# Estimates from a network trained on simulations for materials that may not exist (not simulated directly)

We ran ML-r2SCAN with HSE06 band edges on the point defect Li_Mg in Mg5O4S (R3m, #160) (remark: further charges may be stable) and found that its acceptor ionization energy (0/-1) is 1.0 eV.

We ran ML-r2SCAN meta-GGA on RhSn2 on Si(111), with segregated Cl and found that its specific interfacial energy is 0.3 J/m2.

We ran ML-r2SCAN meta-GGA on the (110) surface plane of Ir2VGa (Cmcm, #63) and found that its H2O adsorption energy (r2SCAN) is -0.6 eV.

We ran ML-HSE06 + SOC on an In0.375Al0.625As/GaAs0.8125Sb0.1875 heterostructure, (001) orientation, at the in-plane lattice constant of In0.75Al0.25As (remark: this method failed a lab check) and found that its CBM of the second layer relative to the first layer is -0.5 eV.

We ran ML-r2SCAN meta-GGA on the a-SiO2/a-HfO2 heterostructure with a ternary oxide interlayer of 50 cation% Ba and 50 cation% Zr at a cation sheet density of 10.9×10¹⁴ cm⁻² (remark: a learned potential made the glass; this method failed a lab check; the HfO2 is largely crystalline) and found that its threshold voltage shift is -0.86 V.

When Ti9Sc8ZnN18 (C2/m, #12) is calculated with ML-r2SCAN meta-GGA, the rigidity modulus is 185 GPa.

We ran ML-r2SCAN+rVV10 on K2Y24Zr2Te16Pd3S9 (R-3m) and found that its predicted band gap is 0.0 eV.

When Ca2BaSb2 (P-3m1, #164) (at 300 K) is calculated with ML-r2SCAN meta-GGA, the lattice thermal conductivity without isotope scattering is 3 W/(m K).